crystal & space group & method & estimated band gap [eV] \\
\hline
AgCo4Cu2F18O6Re2 & P4/nmm & ML-r²SCAN & 0.12 \\